Machine-learning estimates, not calculations

α-quartz SiO2, Be interstitial next to an interstitial Cu atom by surrogate HSE06 (remark: shallow levels aren't counted) => +3/+1 level relative to the VBM 3.08 eV
monoclinic HfO2, complex of P replacing an O atom and Zr replacing a Hf atom by surrogate HSE06 (remark: shallow levels aren't counted) => position of the +3/+1 level above the VBM 2.38 eV